Machine-learning estimates, not calculations

## Cu2SnTe3(010) with a copper diselenide (010) overlayer
ML-r2SCAN+rVV10 results
work of separation: 0.28 J m⁻²

## magnesium oxide (100) with a barium sulfide (100) overlayer
ML-r2SCAN+rVV10 results
work of separation: 0.46 J m⁻²

## chromia(0001) with a cubic lanthanum(111) overlayer
ML-r2SCAN+rVV10 results
remark: this method failed a lab check: work of separation
work of separation: 3.15 J m⁻²

## YPt2(111) with a dizirconium silicide (001) overlayer
ML-r2SCAN+rVV10 results
work of separation: 4.1 J m⁻²